Within an ML model of a dielectric-dependent hybrid + spin-orbit coupling, Ba0.5Sr0.5HfO3/La0.5Y0.5LuO3 on YLuO3(001) (remark: this method failed a lab check) is found to have a valence band offset of Ba<sub>0.5</sub>Sr<sub>0.5</sub>HfO<sub>3</sub> with respect to La<sub>0.5</sub>Y<sub>0.5</sub>LuO<sub>3</sub> of -0.94 eV.

Within ML-r²SCAN+rVV10, amorphous Nb-Al-Hf-Ba-O (cation ratio Nb:Al:Hf:Ba = 63:15:14:8) (remark: a learned potential made the glass) is found to have an energy of formation from the elements of -3.07 eV per atom.

the β-AlIn<sub>0.5</sub>Ga<sub>0.5</sub>O<sub>3</sub>/β-Al<sub>1.25</sub>In<sub>0.25</sub>Ga<sub>0.5</sub>O<sub>3</sub> heterojunction on a (−201) β-Al<sub>0.5</sub>Ga<sub>1.5</sub>O<sub>3</sub> substrate was studied in an ML model of a dielectric-dependent hybrid + spin-orbit coupling (remark: this method failed a lab check), where its conduction band offset of β-Al<sub>1.25</sub>In<sub>0.25</sub>Ga<sub>0.5</sub>O<sub>3</sub> with respect to β-AlIn<sub>0.5</sub>Ga<sub>0.5</sub>O<sub>3</sub> equals 0.52 eV.

orthorhombic InNaO in Pnma, No. 62 was studied in ML-r2SCAN, where its B<sub>0</sub> equals 36.1 GPa.

Within ML-r²SCANh, trigonal ZrZnN<sub>2</sub> in P3m1, No. 156 is found to have an optical dielectric constant of 7.30.

Within ML-r²SCAN+rVV10 with HSE06 band edges, monolayer ZrSe3 on CoSi2(111) (remark: this method failed a lab check) is found to have an E<sub>c</sub> − E<sub>F</sub> at the interface of 0.33 eV.

SiO<sub>2</sub> covered by Sc<sub>3</sub>Zr was studied in ML-r2SCAN (remark: a learned potential made the glass), where its unrelaxed work of adhesion equals 3.89 J/m2.

Within ML-r²SCAN+rVV10 with HSE06 band edges, tetragonal BaTiO<sub>3</sub>(100) covered by monoclinic Al<sub>2</sub>O<sub>3</sub>(100) is found to have a valence band offset of Al<sub>2</sub>O<sub>3</sub> with respect to BaTiO<sub>3</sub> of -0.05 eV.

Within ML-HSE06, orthorhombic ScYSb<sub>6</sub>S<sub>12</sub> in Ama2, No. 40 is found to have a predicted energy band gap of 1.84 eV.

Within ML-r²SCAN+rVV10 with HSE06 band edges, P42/m La2Pd2O5(110) on 6H SiC(10-10) is found to have a valence band offset of La<sub>2</sub>Pd<sub>2</sub>O<sub>5</sub> with respect to SiC of -0.62 eV.

P63/mmc Al5C3N(0001) on F-43m BeSe(110) was studied in ML-r²SCAN+rVV10 (remark: this method failed a lab check), where its ideal work of separation (W<sub>sep</sub>) equals 0.30 J/m2.

melt-quenched amorphous Ga<sub>22</sub>Se<sub>55</sub>Si<sub>23</sub> was studied in ML-r2SCAN (remark: a learned potential made the glass), where its static dielectric constant equals 10.2.

Within ML-r2SCAN, ScCu2Ga on GaN(10-10) is found to have a specific interface energy γ<sub>i</sub> of 0.01 J/m2.

tetragonal Na<sub>2</sub>RbPO<sub>4</sub> in P-42<sub>1</sub>c, No. 114 was studied in ML-r2SCAN, where its static ε<sub>r</sub> equals 6.34.

Within ML-r2SCAN, tetragonal PdMgBaGe<sub>2</sub> in P4/nmm, No. 129 is found to have a B<sub>0</sub> of 63 GPa.

Within ML-r²SCAN+rVV10, the (2-1-12) trigonal ordered Al<sub>2.5</sub>In<sub>2.5</sub>Hg<sub>4</sub>Se surface in P31m, No. 157 is found to have a workfunction of 4.18 eV.